Machine-learning estimates, not calculations

crystal	space group	system	theory	binding energy associated with Se_C(0) + Si_i(0) → Se_C–Si_i(0) [eV]
4H-SiC	P63mc	single Se atom replacing C adjacent to Si at an interstitial site	ML-HSE06	2.01